Machine-learning estimates, not calculations

Formula, Theory, Work of separation per unit area [J m-2]
cubic PbF2(110) on a trigonal SrMg2Bi2(0001) substrate, ML-r2SCAN+rVV10, 0.95
Fm-3m Au(110) on Pm-3m CuAu3(100), ML-r2SCAN+rVV10, 2.72